ML estimates for known or invented materials

crystal; space group; case; functional; result
sodium platinum sulfide Na6PtS2; P-3m1, trigonal; (0001) face; ML-r2SCAN+rVV10; surface energy per unit area 0.29 J m-2
Li-Ti-Ir compound LiTi2Ir3; P-3m1, trigonal; (0001) face; ML-r2SCAN; work function 3.62 eV
La-Mg-Cu-Ag compound LaMgCuAg; F-43m, cubic; (100) face; ML-r2SCAN; work function 3.59 eV
scandium gallium sulfide ScGaS3; R3c, rhombohedral; Va_S⁰ defect, in the sulfur-rich limit; ML-r2SCAN; ΔEf 2.86 eV
Be3GaAlSi6O18; P-31c, trigonal; -; ML-HSE06; optical dielectric constant 2.60
CaTcSnRuO6; C2/c, monoclinic; -; ML-r2SCAN+U; electron band mass 5.8 mₑ
RaSiO3; C2/m, monoclinic; (20-1) face; ML-r2SCAN; VBM depth below vacuum 4.89 eV
nickel chromium lead oxide NiCr2PbO6; R3, rhombohedral; for T = 300 K; ML-r2SCAN+U; monoisotopic lattice thermal conductivity 9.7 W/m-K